# Estimates from a network trained on simulations for real and hypothetical materials

Crystal; Space group; System; Method; Remark; Result
triclinic In2CuOsO8; P-1; -; ML-DFT (r2SCAN); -; average electron effective mass 1.85 m₀
rhombohedral AgScO2; R-3m; neutral O-site vacancy, O-rich regime; ML-hybrid DFT (HSE06); -; defect formation energy 4.56 eV
monoclinic K3Sr2ThSe6; C2/m; -; ML-hybrid DFT (HSE06); -; predicted band gap 2.31 eV
Y2CoIrGa4; Amm2; (151) surface; ML-DFT (r2SCAN); -; specific surface energy 1.36 J/m^2
largely disordered AuTl/Al2O3, interfacial oxygen 4.5 nm⁻²; -; -; ML-DFT (r2SCAN); a learned potential made the glass; work of adhesion Wad for rigid separation 1.97 J/m^2
orthorhombic SrY4Al2Ag5; Pnma; -; ML-DFT (r2SCAN); -; predicted band gap 0.00 eV
cubic ordered AlSb0.25As0.75; P-43m; -; ML-r2SCAN+rVV10; -; enthalpy of formation -0.48 eV atom⁻¹
tetragonal BeMgSi2P4; I-4; P-site vacancy; ML-r2SCAN with HSE06 band edges; further charges may be stable; trap level Et − Ev (−/0) 1.46 eV
monoclinic ordered AgAlSe0.5S1.5; C2; S-site vacancy, in the growth regime where the defect forms most readily; ML-r2SCAN with HSE06 band edges; further charges may be stable; energy of defect formation with the Fermi level at the gap centre 1.95 eV
P2O3; R-3c; (01-12) surface, from the bulk band edges; ML-hybrid DFT (HSE06); -; IP 6.45 eV
Ba in Au at 600 K; -; -; ML-DFT (r2SCAN); -; free energy of grain boundary segregation -1.63 eV
orthorhombic NbSb2; Pnnm; (0 2 1) slab; ML-r2SCAN+rVV10; -; specific surface energy 1.21 J/m^2
orthorhombic LiGe3P3; Pbam; (2 0 1) slab; ML-DFT (r2SCAN); -; specific surface energy 0.45 J/m^2
monoclinic Li6Sr9O20; Cm; -; ML-r2SCAN+U; -; bulk modulus K 76 GPa
tetragonal ordered Cs0.5Rb0.5Sr2I5; P-4m2; -; ML-DFT-PBEsol; -; predicted band gap 3.58 eV
monoclinic HoCu2O4; C2/c; -; ML-DFT (r2SCAN); without LO-TO splitting; top zone-centre optical mode 658 cm-1
BaGeF4; P4/nmm; (101) surface, from the bulk band edges; ML-DFT (r2SCAN); -; IP 6.29 eV
cubic SrS2; Pa-3; -; ML-DFT (r2SCAN); -; mh* 1.70 m₀
amorphous Y2O3-Al2O3 (40 mol% Al2O3, balance Y2O3); -; -; ML-DFT (r2SCAN); a learned potential made the glass; static dielectric constant ε0 14.7
amorphous Hf55Zr28Ti9Sr8 oxide; -; -; ML-r2SCAN+rVV10; a learned potential made the glass; formation energy -3.66 eV atom⁻¹
tetragonal K2PbHfF8; I-4; -; ML-DFT (r2SCAN); -; average electron effective mass 3.6 m₀
orthorhombic Ba2SrSn3Sb6; Aea2; -; ML-DFT (r2SCAN); -; bulk modulus K 32.2 GPa
RhNi2; P-3m1; -; ML-r2SCAN+rVV10; -; enthalpy of formation 0.05 eV atom⁻¹
AlSiGeO6; P42nm; -; ML-r2SCAN+U; -; bulk modulus K 254 GPa
monoclinic La4RuRh2; C2/m; -; ML-DFT (r2SCAN); -; plasma frequency 2.95 eV
trigonal Ni2CoO6; P-3; -; ML-r2SCAN+U; -; enthalpy of formation -0.72 eV atom⁻¹
PtRh3; Pm-3m; neutral Pt vacancy, Pt-rich; ML-DFT (r2SCAN); -; defect formation energy 1.92 eV
CuGaTi2Se6 (2L); -; -; ML-r2SCAN+rVV10; this method failed a lab check; reversible work of separation per unit interface area 0.330 J/m^2
CaYGaGe; Amm2; -; ML-DFT (r2SCAN); -; shear modulus 45.6 GPa
W3Ca/SiO2; -; -; ML-DFT (r2SCAN); a learned potential made the glass; work of adhesion Wad for rigid separation 2.26 J/m^2
orthorhombic Ba2Th5N7F3; Fddd; -; ML-r2SCAN0; without LO-TO splitting; top zone-centre optical mode 664 cm-1
Ta2Se–PtS2 monolayer interface; -; -; ML-r2SCAN+rVV10; -; work of adhesion W_adh for rigid separation 0.38 J/m^2